# Values estimated by a neural network for real and hypothetical materials

Task: estimate the ML-r2SCAN+D4 result for As$_2$SeS$_2$ (#14).
Answer: density 3.91 g cm⁻³

Task: estimate the ML-r2SCAN result for BaPTeO6 (P312).
Answer: density 4.84 g cm⁻³